## F$_{2}$O$_{6}$PtSb$_{2}$ [P$\bar{3}$, no. 147]
ML-r2SCAN+rVV10 results
formation energy: -1.44 eV/atom